Estimated by a model fitted to DFT

surrogate r2SCAN+rVV10 predicts that hexagonal Tc(0001) on top of rhombohedral BaSnF6(11-20) (remark: this method failed a lab check: work of separation) has an ideal work of separation (W_sep) of 0.7 J/m2.